Values estimated by a neural network for real and hypothetical materials (not simulated directly).

[ML-r²SCANh] Cd2GeSe4 (I-4) (remark: without LO-TO splitting): top optical phonon = 276 cm⁻¹
[ML-r2SCAN] amorphous SiO2/HfO2 with a mixed-oxide dipole layer (50% Sc, 50% Ga) (remark: a learned potential made the glass; this method failed a lab check; the HfO2 is largely crystalline): threshold shift = -0.032 V
[ML-r²SCAN+rVV10] Mo(110) on ZrO2(001) (baddeleyite structure) (remark: this method failed a lab check): work of separation = 2.19 J/m²
[an ML model of a learned potential] amorphous Si0.71La0.21Ta0.08Ox: density = 3.50 g/cm³